Estimates for ideal, clean interfaces

crystal  theory  remark  ideal work of separation [J m⁻²]
β-TeO3(01-12) deposited on orthorhombic SrCaSn(100)  ML-predicted r²SCAN+rVV10  -  4.13
rhombohedral NaRhO2(0001) deposited on rhombohedral Ba3Nb2O8(0001)  ML-predicted r²SCAN+rVV10  -  1.56
K(110) coating on CaWO4(112) (scheelite type)  ML-predicted r²SCAN+rVV10  this method failed a lab check: a work of adhesion's change between two substrates  0.64
Cmcm Gd3NbO7(010) on Fm-3m SrTe(100)  ML-predicted r²SCAN+rVV10  -  0.53
rhombohedral LaCuO2(01-12) deposited on tetragonal ZnF2(110)  ML-predicted r²SCAN+rVV10  -  0.86
rhombohedral RbHoS2(0001) deposited on tetragonal La2O2Te(101)  ML-predicted r²SCAN+rVV10  -  0.85
γ′-Cu3Al(021) deposited on orthorhombic NbB(001)  ML-predicted r²SCAN+rVV10  -  4.03
fcc Al(111) deposited on cubic SrMg(111)  ML-predicted r²SCAN+rVV10  -  1.5
hexagonal NiAs(10-11) deposited on hexagonal TiB2(0001)  ML-predicted r²SCAN+rVV10  -  4.82
α2-Ti3Al(0001) deposited on cubic ZrO2(111)  ML-predicted r²SCAN+rVV10  this method failed a lab check: work of separation  2.3
WC-type MoP(0001) deposited on cubic V3Si(111)  ML-predicted r²SCAN+rVV10  -  5.5
orthorhombic PtSi(100) deposited on TaN(10-10) (P-6m2)  ML-predicted r²SCAN+rVV10  -  1.89
hexagonal V2AlC(0001) deposited on L12 Ni3Si(111)  ML-predicted r²SCAN+rVV10  -  5.5
C2/m Pt3Si(11-1) on Pm-3m LaAlO3(110)  ML-predicted r²SCAN+rVV10  this method failed a lab check: work of separation  1.45
fcc Al(100) deposited on orthorhombic CaCl2(100)  ML-predicted r²SCAN+rVV10  this method failed a lab check: work of separation  0.22
α-Pt2Si(100) deposited on cubic ScPt3(100)  ML-predicted r²SCAN+rVV10  -  3.65
Cmc21 Al4CO4(110) on Fm-3m Be2C(111)  ML-predicted r²SCAN+rVV10  -  1.37
Pm-3m YAg(110) on Pca21 HfO2(110)  ML-predicted r²SCAN+rVV10  this method failed a lab check: work of separation  2.74
W(110) coating on B-terminated ReB2(0001) (rhenium diboride type)  ML-predicted r²SCAN+rVV10  this method has passed no lab check, and failed one on pairs that react  4.92
trigonal Te(10-10) deposited on orthorhombic CaH2(011)  ML-predicted r²SCAN+rVV10  -  0.45
cubic FeRh(100) deposited on tetragonal TaMoN(001)  ML-predicted r²SCAN+rVV10  -  3.32
cubic DyH2(111) deposited on rhombohedral BiI3(0001)  ML-predicted r²SCAN+rVV10  this method failed a lab check: work of separation  0.72
P42/mnm IrO2(100) on F-43m TmNiSb(110)  ML-predicted r²SCAN+rVV10  this method failed a lab check: work of separation  3.45
orthorhombic NiSi(001) deposited on cubic ScPt3(110)  ML-predicted r²SCAN+rVV10  -  4.28